ML-r²SCAN+rVV10 gives I4/m Nb5Se4(110) on P312 SrGeTeO6(0001) (remark: this method failed a lab check) a work of interfacial separation of 0.59 J/m2.

ML-r²SCAN+rVV10 gives Fm-3m Au(100) on I-42d CuPN2(100) (remark: this method failed a lab check) a work of interfacial separation of 1.71 J/m2.

ML-r²SCAN+rVV10 gives Pm-3m HfRu(100) deposited on P6<sub>3</sub>mc ZnO(0001)A, fit 2 (remark: this method failed a lab check) a work of interfacial separation of 3.98 J/m2.

ML-r²SCAN+rVV10 predicts that Fm-3m Al(111) on I-42d AgGaSe2(110) (remark: this method failed a lab check) has a work of interfacial separation of 0.80 J/m2.